# Properties predicted by machine learning (not simulated directly)

## Li$_3$PO$_4$(101) [Pnma] on top of AlAs(110) [F$\bar{4}$3m]
ML-r2SCAN+rVV10 with HSE06 band edges results
barrier height for holes going from Li$_3$PO$_4$ to AlAs: -3.5 eV

## Al3Si4Sb3 (space group Pc)
ML-r2SCAN and r2SCAN+rVV10 results
ε$_s$: 13

## Pt$_{24}$Sn$_8$MgCa$_7$ (space group P$\bar{3}$m1, no. 164)
ML-r²SCAN results
formation energy: -0.8 eV atom⁻¹

## Pt$_5$Zn(20$\bar{2}$1) surface (space group P6/mmm, no. 191)
ML-r2SCAN+rVV10 results
surface energy γ: 2.0 J/m^2

## Ba3Ga2Ge4 (space group C2/m)
ML-r²SCAN results
remark: without LO-TO splitting
highest-frequency Γ mode without LO–TO splitting: 241 1/cm

## amorphous silicon germanium calcium lithium oxide (Ge/(Si+Ge+Ca+Li) = 0.15, Ca/(Si+Ge+Ca+Li) = 0.13, Li/(Si+Ge+Ca+Li) = 0.08)
ML-r2SCAN+rVV10 results
remark: a learned potential made the glass
elastic modulus: 63 GPa

## Sr3Ca2La8Ag4Os2 (space group Fdd2)
ML-r²SCAN results
predicted band gap: 0.0 eV

## TiCuNaSe$_3$ (space group P2$_1$/m, no. 11)
ML-HSE results
high-frequency dielectric constant: 9